{"formula": "RbMgP3O9", "sg": "P-6c2", "case": "Rb vacancy", "xc": "ML-r2SCAN with HSE06 band edges", "remark": "further charges may be stable", "transition level above valence band (0/-1) [eV]": 1.59}
{"formula": "tetragonal SnO2(100) on cubic Cs2TeCl6(110)", "xc": "ML-r2SCAN+rVV10", "remark": "this method failed a lab check", "work of separation [J/m²]": 0.39}
{"formula": "orthorhombic Gd1 In1 S5 Sr2", "sg": "Cmc2_1, orthorhombic", "xc": "ML-HSE06", "electronic permittivity": 5.26}
{"formula": "cubic Ag4 Ca5", "sg": "Pn-3m, cubic", "case": "neutral V_Ca, Ca-rich", "xc": "ML-r²SCAN", "formation energy [eV]": 1.19}
{"formula": "amorphous Ga4S17Si8Te71", "xc": "an ML model of a learned potential", "density [g/cm³]": 4.96}
{"formula": "triclinic Ag2 Ba1 Ga1 Na4 S10", "sg": "P-1, triclinic", "case": "migration of the Ag interstitial, ion charge: 1, path: the easiest", "xc": "ML-r2SCAN on a learned potential's paths", "migration barrier [eV]": 0.37}
{"formula": "amorphous Hf0.57La0.32Mg0.11O1.73", "xc": "ML-r2SCAN+rVV10", "remark": "a learned potential made the glass", "density [g/cm³]": 7.84}
{"formula": "BaxSr1−xTiO3 (x = 0.5)/YScxIn1−xO3 (x = 0.5), strained to SrTiO3 (001)", "xc": "an ML model of a dielectric-dependent hybrid+SOC", "remark": "this method failed a lab check", "electron barrier from the first layer into the second [eV]": 2.90}
{"formula": "monoclinic Be1 Mg1 Te2", "sg": "Cm, monoclinic", "case": "at 300 K", "xc": "ML-r2SCAN+rVV10", "isotopically pure lattice thermal conductivity [W/(m K)]": 14.8}
{"formula": "beta-TaBiO4", "xc": "ML-r2SCAN+rVV10", "hole mass [m_e]": 1.85}
{"formula": "Tm2GeTe", "sg": "R-3m", "case": "neutral Te vacancy, Te-rich", "xc": "ML-r2SCAN+rVV10", "formation energy [eV]": 4.36}
{"formula": "Te solute in Ni at 900 K", "xc": "ML-r²SCAN", "free energy of segregation to grain boundaries [eV]": -0.91}
{"formula": "amorphous C44H38Si12Zr6 (2.327 g/cc)", "xc": "ML-r2SCAN+rVV10", "remark": "a learned potential made the glass", "Young's modulus [GPa]": 176}
{"formula": "trigonal Ta2C(01-11)/rhombohedral LaGaO3(11-20)", "xc": "ML-r2SCAN+rVV10 with HSE06 band edges", "remark": "this method failed a lab check", "electron barrier [eV]": 1.43}
{"formula": "low-temperature tetragonal La2NiO4", "case": "at 300 K", "xc": "ML-r2SCAN+U", "isotopically pure lattice thermal conductivity [W/(m K)]": 2.84}
{"formula": "hexagonal MnAs(10-11) on tetragonal YSi2(001)", "xc": "ML-r2SCAN+rVV10", "remark": "this method failed a lab check", "work of separation [J/m²]": 1.94}
{"formula": "tetragonal B1 In1 Ni2 Ru1", "sg": "P4/mmm, tetragonal", "xc": "ML-r²SCAN", "predicted band gap [eV]": 0.00}
{"formula": "orthorhombic Ge1 Lu5 N4", "sg": "P222, orthorhombic", "xc": "ML-PBEsol", "resistivity at 300 K [μΩ cm]": 28.6}
{"formula": "amorphous As31Ga33Ge10Se26", "xc": "ML-r2SCAN+rVV10", "remark": "a learned potential made the glass", "density [g/cm³]": 5.00}
{"formula": "BaTiO3/BiAlO3, strained to SrTiO3 (001)", "xc": "an ML model of a dielectric-dependent hybrid+SOC", "remark": "this method failed a lab check", "electron barrier from the first layer into the second [eV]": -0.08}
{"formula": "BL SiSeTe", "xc": "ML-r2SCAN+rVV10", "remark": "this method failed a lab check", "work of separation [J/m²]": 0.259}
{"formula": "P6/mmm TaB2(0001) on I4/m Ba2CaWO6(101)", "xc": "ML-r2SCAN+rVV10 with HSE06 band edges", "remark": "this method failed a lab check", "electron barrier [eV]": 1.40}
{"formula": "orthorhombic ZrSi(010) on tetragonal TiAlN2(001) [rock salt (100)]", "xc": "ML-r2SCAN+rVV10", "remark": "this method failed a lab check", "work of separation [J/m²]": 2.15}
{"formula": "tetragonal BaSrTi2O6(100) [perovskite (110)] on orthorhombic Mg2SiO4(100)", "xc": "ML-r2SCAN+rVV10", "remark": "this method failed a lab check", "work of separation [J/m²]": 1.28}
{"formula": "monoclinic Cs1 F7 O3 Rb3 W1", "sg": "C2/m, monoclinic", "xc": "ML-r²SCAN", "hole mass [m_e]": 41}
{"formula": "monolayer ZrS3 on Pd(111)", "xc": "ML-r2SCAN+rVV10", "unrelaxed work of separation [J/m²]": 1.81}
{"formula": "trigonal Be1 Hf1 N2", "sg": "P3m1, trigonal", "xc": "ML-r2SCANh", "predicted band gap [eV]": 3.26}
{"formula": "tetragonal Fe1 Mn2 Ni1 Pd4", "sg": "P4/mmm, tetragonal", "xc": "ML-r²SCAN", "formation energy [eV/atom]": -0.28}
{"formula": "R-3m RbTbS2(10-14) on I4/mmm Ca4Bi2O(001)", "xc": "ML-r2SCAN+rVV10", "remark": "this method failed a lab check", "work of separation [J/m²]": 0.67}
{"formula": "Fm-3m Mg2Ge(110) on Fm-3m BaS(100)", "xc": "ML-r2SCAN+rVV10", "remark": "this method failed a lab check", "work of separation [J/m²]": 0.61}
{"formula": "Fe3In", "sg": "P63/mmc", "xc": "ML-r²SCAN", "shear modulus [GPa]": 50}
{"formula": "Ta3PdO", "sg": "P6/mmm", "xc": "ML-r²SCAN", "plasma frequency [eV]": 3.96}